{"formula": "Sb2Te3(0001)/ZnTe(111)B junction", "xc": "ML-r2SCAN+rVV10", "remark": "this method failed a lab check", "separation work [J/m^2]": 0.3}
{"formula": "Fd-3m LaMg2(111) on P63/mmc Zr(0001)", "xc": "ML-r2SCAN+rVV10", "remark": "this method failed a lab check", "separation work [J/m^2]": 2.4}
{"formula": "R-3m Ba3V2O8(01-12) on R-3 La4Ti3O12(0001)", "xc": "ML-r2SCAN+rVV10", "remark": "this method failed a lab check", "separation work [J/m^2]": 1.2}
{"formula": "Na2PtO2(001)/RbLaO2(10-14) junction", "xc": "ML-r2SCAN+rVV10", "remark": "this method failed a lab check", "separation work [J/m^2]": 0.8}
{"formula": "P63mc ZnO(11-20) on P63/mmc WSe2(0001)", "xc": "ML-r2SCAN+rVV10", "remark": "this method failed a lab check", "separation work [J/m^2]": 0.4}
{"formula": "InSe(0001) [P6_3/mmc]/cubic C(111) junction", "xc": "ML-r2SCAN+rVV10", "remark": "this method failed a lab check", "separation work [J/m^2]": 0.9}
{"formula": "AuZn(100)/GaP(110) junction", "xc": "ML-r2SCAN+rVV10", "remark": "this method failed a lab check", "separation work [J/m^2]": 1.5}
{"formula": "Al(111)/MgTiO3(0001) junction", "xc": "ML-r2SCAN+rVV10", "remark": "this method failed a lab check", "separation work [J/m^2]": 0.8}
{"formula": "orthorhombic perovskite BaTiO3(100)/NaMgAs(001) junction", "xc": "ML-r2SCAN+rVV10", "remark": "this method failed a lab check", "separation work [J/m^2]": 1.1}
{"formula": "Fm-3m TaN(100) on Pbam Bi2Al4O9(100)", "xc": "ML-r2SCAN+rVV10", "remark": "this method failed a lab check", "separation work [J/m^2]": 0.7}
{"formula": "NiGe(001)/SnWO4(110) junction", "xc": "ML-r2SCAN+rVV10", "remark": "this method failed a lab check", "separation work [J/m^2]": 0.8}
{"formula": "TiC(100)/ZnO(10-10) junction", "xc": "ML-r2SCAN+rVV10", "remark": "this method failed a lab check", "separation work [J/m^2]": 1.4}
{"formula": "Nb2GaC(0001)/BeO(11-20) junction", "xc": "ML-r2SCAN+rVV10", "remark": "this method failed a lab check", "separation work [J/m^2]": 1.4}
{"formula": "CuAl2(110)/NaErS2(0001) junction", "xc": "ML-r2SCAN+rVV10", "remark": "this method failed a lab check", "separation work [J/m^2]": 0.5}
{"formula": "Pt2Si(112)/Mn2Au(110) junction, lattice match 2", "xc": "ML-r2SCAN+rVV10", "remark": "this method failed a lab check", "separation work [J/m^2]": 3.3}
{"formula": "Sb2S3(100)/FeNi(001) junction", "xc": "ML-r2SCAN+rVV10", "remark": "this method failed a lab check", "separation work [J/m^2]": 2.5}
{"formula": "Cmcm MgTi2O5(001) on I41/amd ZrSiO4(110)", "xc": "ML-r2SCAN+rVV10", "remark": "this method failed a lab check", "separation work [J/m^2]": 1.2}
{"formula": "Ba2Bi2O5(100)/PbSe(100) junction", "xc": "ML-r2SCAN+rVV10", "remark": "this method failed a lab check", "separation work [J/m^2]": 0.5}
{"formula": "Nb2GaC(10-10)/SiB3(010) junction, lattice match 4", "xc": "ML-r2SCAN+rVV10", "remark": "this method failed a lab check", "separation work [J/m^2]": 2.3}
{"formula": "BiOF(001)/ZrSe3(001) junction", "xc": "ML-r2SCAN+rVV10", "remark": "this method failed a lab check", "separation work [J/m^2]": 0.3}
{"formula": "CaMg2N2(0001)/Ca2Pt3O8(0001) junction", "xc": "ML-r2SCAN+rVV10", "remark": "this method failed a lab check", "separation work [J/m^2]": 1.6}
{"formula": "WN(10-10)/Mo(100) junction", "xc": "ML-r2SCAN+rVV10", "remark": "this method failed a lab check", "separation work [J/m^2]": 4.3}
{"formula": "P-3m1 HfS2(0001) on Pnma BaBr2(100)", "xc": "ML-r2SCAN+rVV10", "remark": "this method failed a lab check", "separation work [J/m^2]": 0.2}
{"formula": "BaAg5(11-21)/Ta5B6(010) junction", "xc": "ML-r2SCAN+rVV10", "remark": "this method failed a lab check", "separation work [J/m^2]": 2.5}
{"formula": "Bi2Te2Se(0001)/hexagonal GaN(10-10) junction", "xc": "ML-r2SCAN+rVV10", "remark": "this method failed a lab check", "separation work [J/m^2]": 0.5}
{"formula": "P4/nmm NdSF(001) on P21/c As2S3(010)", "xc": "ML-r2SCAN+rVV10", "remark": "this method failed a lab check", "separation work [J/m^2]": 0.3}
{"formula": "BaHCl(001)/cubic GaN(110) junction", "xc": "ML-r2SCAN+rVV10", "remark": "this method failed a lab check", "separation work [J/m^2]": 0.6}
{"formula": "La2Hf2O7(110)/CdCN2(01-12) junction", "xc": "ML-r2SCAN+rVV10", "remark": "this method failed a lab check", "separation work [J/m^2]": 0.8}
{"formula": "Pt2B(10-10)/GeS(001) junction", "xc": "ML-r2SCAN+rVV10", "remark": "this method failed a lab check", "separation work [J/m^2]": 1.3}
{"formula": "PdS(001)/cubic ZnS(100) junction", "xc": "ML-r2SCAN+rVV10", "remark": "this method failed a lab check", "separation work [J/m^2]": 1.1}
{"formula": "body-centered cubic W(110)/TaON(100) junction", "xc": "ML-r2SCAN+rVV10", "remark": "this method failed a lab check", "separation work [J/m^2]": 2.8}
{"formula": "Al(100)/Bi2MgO6(110) junction", "xc": "ML-r2SCAN+rVV10", "remark": "this method failed a lab check", "separation work [J/m^2]": 5.9}